Approximate values from a learned model for materials that may not exist

Task: estimate the ML-DFT-r2SCAN result for CaLa2CePa3P8 [P4mm].
Answer: average sound velocity 3.1 km/s